Machine-learning estimates, not calculations

1. SiC in F-43m, O interstitial migration, 3C, q=+2: ML-r²SCAN migration barrier 3.47 eV
2. anatase (TiO2), complex of interstitial K and interstitial Li: ML-predicted HSE06 pair binding energy (positive = bound) for K(i)^{•} + Li(i)^{•} → (K(i)–Li(i))^{••} -0.03 eV
3. diamond cubic Si in Fd-3m, complex of a substitutional Pt impurity and interstitial Cu: estimated HSE06 pair binding energy (positive = bound) for Pt(Si)^{×} + Cu(i)^{•} → (Pt(Si)–Cu(i))^{•} 0.49 eV
4. alpha-quartz SiO2 in P3221, I on O's site next to interstitial Li: ML-predicted HSE06 pair binding energy (positive = bound) for I(O)^{•} + Li(i)^{•} → (I(O)–Li(i))^{••} -0.92 eV
5. HfZrO4 in Pc, complex of substitutional Al on the Zr site and substitutional S on the O site, alloy with ordered site occupancy: surrogate HSE06 pair binding energy (positive = bound) for Al(Zr)′ + S(O)^{••••••} → (Al(Zr)–S(O))^{•••••} 3.45 eV
6. HfO2 in P2_1/c, Ru interstitial migration, monoclinic, q=+2: ML-r²SCAN migration barrier 3.7 eV
7. beta-Ga2O3, complex of substitutional Si on the Ga site and interstitial Cl: ML-HSE06 pair binding energy (positive = bound) for Si(Ga)^{•} + Cl(i)^{•} → (Si(Ga)–Cl(i))^{••} -0.39 eV
8. CuAu-I ordered InGaAs2 in P-4m2, Ti on Ga's site next to interstitial Cu, an ordered alloy: ML-estimated HSE06 pair binding energy (positive = bound) for Ti(Ga)^{•} + Cu(i)^{•} → (Ti(Ga)–Cu(i))^{••} -0.21 eV
9. BAs in F-43m, vanadium interstitial migration, zinc-blende, q=+4: ML-HSE06 migration barrier 2.54 eV
10. alpha-Al2O3 in R-3c, complex of substitutional Sn on the Al site and interstitial H: ML-HSE06 pair binding energy (positive = bound) for E_F at the VBM -0.33 eV
11. wurtzite AlN, complex of substitutional Ga on the N site and substitutional P on the Al site: surrogate HSE06 pair binding energy (positive = bound) for Ga(N)^{••••} + P(Al)^{••} → (Ga(N)–P(Al))^{••••••} -2.06 eV
12. monoclinic ZrO2 in P2_1/c, complex of substitutional P on the O site and interstitial N: ML-predicted HSE06 (remark: shallow levels aren't counted) (2-/3-) level relative to the valence band maximum 3.99 eV
13. InGaZnO4 in P2/m, complex of substitutional Y on the Zn site and interstitial F, alloy with ordered site occupancy: surrogate HSE06 (remark: shallow levels aren't counted) (+/0) level relative to the valence band maximum 0.53 eV
14. rhombohedral LaAlO3 in R-3c, C on O's site next to N on O's site: ML-estimated HSE06 pair binding energy (positive = bound) for C(O)^{••••••} + N(O)′ → (C(O)–N(O))^{•••••} 2.92 eV
15. wurtzite GaN, complex of substitutional C on the Ga site and interstitial Ni: ML-estimated HSE06 pair binding energy (positive = bound) for C(Ga)^{•} + Ni(i)^{×} + 2 e⁻ → (C(Ga)–Ni(i))′ 1.56 eV
16. cubic diamond (C), complex of a substitutional Be impurity and interstitial vanadium: ML-estimated HSE06 (remark: shallow levels aren't counted) (0/-) level relative to the valence band maximum 3.32 eV